Estimated by a model fitted to DFT

ML-estimated r²SCAN+rVV10 gives FeB (110) (Pnma) on top of Nd$_2$O$_2$Se (0001) (P-3m1) (remark: this method failed a lab check: work of separation) a work of separation W$_{sep}$ of 1.33 J/m2.
ML-estimated r²SCAN+rVV10 predicts that LaZn (111) (Pm-3m) on top of Nb$_4$AlC$_3$ (0001) (P6$_3$/mmc) has a work of separation W$_{sep}$ of 2.95 J/m2.
ML-estimated r²SCAN+rVV10 gives Mg (10-10) (P6$_3$/mmc) on top of Nb$_4$O$_5$ (101) (P4$_2$/nmc) a work of separation W$_{sep}$ of 1.94 J/m2.
ML-estimated r²SCAN+rVV10 gives Y$_2$BiO$_2$ (103) (I4/mmm) on top of TiSi$_2$ (111) (Fddd) a work of separation W$_{sep}$ of 1.1 J/m2.
ML-estimated r²SCAN+rVV10 predicts that Nb$_3$Se$_4$ (11-20) (P6$_3$/m) on top of BaTe (100) (Fm-3m) (remark: this method failed a lab check: work of separation) has a work of separation W$_{sep}$ of 0.36 J/m2.
ML-estimated r²SCAN+rVV10 predicts that TiW (111) (Fd-3m) [bcc (111)] on top of InGaP$_2$ (100) (P-4m2) [zincblende (110)] (remark: this method failed a lab check: work of separation) has a work of separation W$_{sep}$ of 3.47 J/m2.
ML-estimated r²SCAN+rVV10 predicts that NiAl (110) bonded to TiSi$_2$ (111) (C49 structure) (remark: this method has passed no lab check, and failed one on pairs that react) has a work of separation W$_{sep}$ of 2.46 J/m2.
ML-estimated r²SCAN+rVV10 gives La$_2$O$_3$ (0001) (P-3m1) on top of CaO (100) (Fm-3m) a work of separation W$_{sep}$ of 0.98 J/m2.
ML-estimated r²SCAN+rVV10 gives SrCl$_2$ (111) (Fm-3m) on top of BaF$_2$ (111) (Fm-3m) a work of separation W$_{sep}$ of 0.43 J/m2.
ML-estimated r²SCAN+rVV10 predicts that Sn (100) bonded to NbC (110) (rock salt type) (remark: this method has passed no lab check, and failed one on pairs that react) has a work of separation W$_{sep}$ of 2.27 J/m2.
ML-estimated r²SCAN+rVV10 gives Ti (0001) (P6$_3$/mmc) on top of Ba$_2$PbO$_4$ (001) (I4/mmm) (remark: this method failed a lab check: work of separation) a work of separation W$_{sep}$ of 4.11 J/m2.
ML-estimated r²SCAN+rVV10 predicts that YCuO$_2$ (10-10) (P6$_3$/mmc) on top of Bi$_2$O$_2$Te (101) (I4/mmm) has a work of separation W$_{sep}$ of 0.63 J/m2.
ML-estimated r²SCAN+rVV10 gives Cr$_5$B$_3$ (001) (I4/mcm) on top of Ag (100) (Fm-3m) a work of separation W$_{sep}$ of 3.03 J/m2.
ML-estimated r²SCAN+rVV10 predicts that MgO$_2$H$_2$ (0001) (P-3m1) on top of La$_2$Si$_2$O$_7$ (011) (P2$_1$/c) has a work of separation W$_{sep}$ of 0.81 J/m2.
ML-estimated r²SCAN+rVV10 predicts that DyH$_2$ (111) (Fm-3m) on top of Nb$_3$Pt (111) (Pm-3n) has a work of separation W$_{sep}$ of 2.84 J/m2.
ML-estimated r²SCAN+rVV10 gives YbIn (110) (Pm-3m) on top of LaAlO$_3$ (10-14) (R-3c) (remark: this method failed a lab check: work of separation) a work of separation W$_{sep}$ of 1.7 J/m2.
ML-estimated r²SCAN+rVV10 gives Zr$_5$Te$_4$ (100) (I4/m) on top of TiIr$_3$ (110) (Pm-3m) a work of separation W$_{sep}$ of 3.69 J/m2.
ML-estimated r²SCAN+rVV10 gives Mo$_2$C (111) (Pbcn) on top of Mo$_3$Te$_4$ (10-11) (R-3) a work of separation W$_{sep}$ of 2.31 J/m2.
ML-estimated r²SCAN+rVV10 predicts that Cmcm TiSi2(021) on P63/mmc Ti(10-11) has a work of separation W$_{sep}$ of 4.18 J/m2.
ML-estimated r²SCAN+rVV10 gives Pm-3m NdB6(111) on P63/mmc BN(0001) (remark: this method failed a lab check: work of separation) a work of separation W$_{sep}$ of 0.33 J/m2.
ML-estimated r²SCAN+rVV10 gives Cu$_3$Al (001) (Pmmn) on top of YNi$_2$ (111) (Fd-3m) a work of separation W$_{sep}$ of 3.29 J/m2.
ML-estimated r²SCAN+rVV10 predicts that NiAl (111) (Pm-3m) on top of Ta$_2$Se (001) (P4/nmm) has a work of separation W$_{sep}$ of 1.26 J/m2.
ML-estimated r²SCAN+rVV10 predicts that MnPd (110) (P4/mmm) on top of Hf$_2$N$_2$S (01-11) (P-3m1) (remark: this method failed a lab check: work of separation) has a work of separation W$_{sep}$ of 1.59 J/m2.
ML-estimated r²SCAN+rVV10 gives LuPd (111) (Pm-3m) on top of RbDyS$_2$ (0001) (R-3m) (remark: this method failed a lab check: work of separation) a work of separation W$_{sep}$ of 0.4 J/m2.